# Machine-learning estimates

compound  symmetry  method  remark  predicted E_g [eV]
monoclinic LiZn3GaBr4Cl6  C2/c  ML-HSE06  -  4.61
rhombohedral KTbSe2  R-3m  ML-GW (G0W0 from r2SCAN)  4f levels left out  3.52
tetragonal Ca2VSn2P3O16  I-4m2  ML-HSE06  -  3.78
Rb2SbOF5  I4mm  ML-HSE06  -  5.32
monoclinic Na2PdRh2O6  C2/m  ML-HSE06  -  2.47
tetragonal Na2ThBr6  P4_2/mnm  ML-DD-r2SCANH with spin-orbit coupling  -  6.93
CaMoO4  F-43m  ML-DD-r2SCANH with spin-orbit coupling  -  8.39
monoclinic RbLi2Bi3Se6  C2/m  ML-HSE06  -  1.72
monoclinic Ti2SnO6  C2/c  ML-HSEsol  -  4.17
tetragonal Be2TeS  I-42d  ML-HSE06+D3  -  3.01
orthorhombic HgZn2O3  Imm2  ML-HSE06  -  0.81
tetragonal Sr2Pr3Zn2Cu9O22  I4_1/a  ML-HSEsol  4f levels left out  1.95
orthorhombic Zn3SnMo2Pt2O15  Fdd2  ML-GW (G0W0 from r2SCAN)  -  2.68
cubic Fe3CrO6  Ia-3  ML-GW (G0W0 from r2SCAN+U)  -  2.38
orthorhombic SrCaTi2O6  Pmm2  ML-HSE06  -  3.73
NaMnAlH6  P312  ML-HSE06  -  2.54